Estimates, from a fitted model

# ML-estimated melting temperature [kelvin]; ML-estimated formation enthalpy [eV per atom]; ML-estimated bulk modulus [GPa]; ML-estimated Young's modulus [GPa]
SiIN 1084, -0.83, 30.3, 50
V₁.₉Yb₀.₁O₅ 1074, -2.39, 67, 90
Nb₃.₈₆Ge₀.₁₄ 2462, -0.07, 182, 100
Al₅Bi₃S₁₂ (space group Ia-3d) 1192, -0.94, 37.7, 60
La₀.₂Gd₀.₈S₁.₀₁O₀.₀₁₅ 2388, -2.31, 95, 110
CsCa₄H₉ 1112, -0.58, 33.0, 55
CsCdSn₃Cl₉ 574, -1.35, 18.5, 23
FeBi₂S₄ 1079, -0.42, 40.0, 50
europium(III) bromide (space group R-3) 875, -2.01, 20.4, 26
CrSnHO4 1613, -1.91, 162, 220
Yb₂CO₅ 1901, -3.04, 129, 150
K3LaCl6 (space group Fm-3m) 971, -2.42, 16.7, 20
arsenic nitride 882, 0.16, 49.9, 110
Te₇Cu 639, -0.02, 26.7, 38
gadolinium diboride 2340, -0.66, 148, 290
H4PbBr3N 571, -0.64, 16.1, 19
NH₄HBr₂ 443, -0.55, 13.5, 18
Cs₃Mg₃AgI₁₀ 704, -1.38, 12.3, 15
Ca₂ZrF₈ 1215, -4.15, 66, 90
Pt17Sn4 1638, -0.31, 229, 170
cobalt(III) oxide 1777, -1.27, 236, 290
Na₂Eu₃ 749, -0.06, 11.5, 14
CsHg₂Cl₅ 573, -1.17, 15.0, 19
Pd3Sb2Se2 952, -0.45, 76, 60